Estimated by a model fitted to DFT

P3121 IrGe4(10-11) on Fm-3m NbC(100) was studied in estimated r2SCAN+rVV10, where its work of separation (WoS) equals 1.8 J/m^2.